Estimates for ideal, clean interfaces

When a TaN(10-11) (P-6m2)/Hf5Ge3(10-10) stack is calculated with ML-r2SCAN+rVV10, the work of separation per unit area is 3.73 J m-2.